formula  symmetry  functional  phonon band centre [cm-1]
EuRu2As2  I4/mmm  ML-r²SCAN  164
Rb12Te3MoWS7  P4/mmm  ML-r2SCAN+rVV10  118
Be5ZnO6  C2/m  ML-r2SCAN+U  557
Ba5As3  P-31c  ML-r2SCAN+rVV10  85
NbCoB2  Pnma  ML-r²SCAN  402
Ta2Pt3Zn  P4/mmm  ML-r²SCAN  133
Sc3Ni4Te4  Immm  ML-r²SCAN  153
Ba10Zn5Te9Se6  Cc  ML-r2SCAN+rVV10  100